These calculated values have been blurred a little, so none is exact.

With approximate r²SCAN, the change in the band discontinuities (Si0.5Ge0.5 minus germanium) for Sn in place of Ge or Si at the interface of Si0.5Ge0.5 on Ge(001) (1.55×10¹⁴ per cm²) (remark: the alloy is an ordered stand-in) is about 0.00 eV.
The approximate HSE binding energy Eb for neutral pair from neutral constituents (positive = bound) for Si on In's site next to Si on In's site in bixbyite In2O3 (Ia-3) is about 0.26 eV.
The lowest obtained energy ΔE_min at 5.04 Å defect spacing and charge +1, measured from the closest-pair configuration that approximate r²SCAN assigns to N at the O position next to a vacancy on the O sublattice in hexagonal La2O3 (P-3m1, #164) (remark: a level of N_O–v_O may be missing) is about 0.10 eV.
The approximate r²SCAN Eb(sol–vac) (attraction positive) for vacancy-assisted diffusion of substitutional In on W sites in W (Im-3m, #229, bcc) is 0.79 eV.
According to approximate HSE, the energy at the substitutional site in the third Si atomic layer relative to the main interface site for Se in place of Ge or Si at the interface of Ge on Si(001) (1.69×10¹⁴ per cm²) equals 0.05 eV.
